None of the values below was calculated or measured; each is a machine-learned estimate of what the named method would yield. Some random noise has been added.

Note on the Ru(0001)/quartz-type GeO2(0001) junction incorporating boron at 11.9 atoms per nm² (remark: this method failed a lab check: a work of adhesion's change between two substrates): relaxed work of separation with ML-predicted r2SCAN+rVV10 is about 1.3 J/m².
For a system consisting of an interstitial aluminum atom where La meets Si(100) (remark: an idealized interface), the ML-predicted r2SCAN solute segregation energy (energy with the dopant at its preferred interface site less that with it in the semiconductor) is about -3.0 eV.
Based on ML-predicted r2SCAN, the interface segregation energy (lowest-energy interface site minus semiconductor bulk site) for an interface between Ti2Pd and SiGe(100) containing one chlorine atom in an interstitial position (remark: an idealized interface) is estimated at -2.7 eV.
Within ML-predicted HSE06, the interstitial detachment energy (cost of moving the added interstitial far from the cluster, all species neutral) for Si-I containing interstitial lithium attached to a cluster of one Be substituted next to a vacancy comes to about 1.96 eV.
Within the ML-predicted r2SCAN+rVV10 approximation, the interfacial work of separation for an interface holding chlorine impurities at 4.8e14 cm⁻² between Mo(110) and ScB2(10-11) (remark: this method has passed no lab check, and failed one on pairs that react) takes the value about 0.4 J/m².
Turning to bismuth on a host lattice site at the interface that Si(111) forms with Sn (remark: an idealized interface), the ML-predicted r2SCAN minimum segregation energy (interface minus semiconductor interior, at the most favourable site) amounts to -1.34 eV.
ML-predicted HSE06 E_bind (neutral defects, isolated defects minus complex) for a pair made of As at the Al position and As at the O position in alpha-Al2O3: about 5.61 eV.
Based on ML-predicted HSE06, the complex binding energy for neutral defects (> 0 is attractive) for a defect pair of interstitial Au and interstitial Li in GaP is estimated at 1.3 eV.
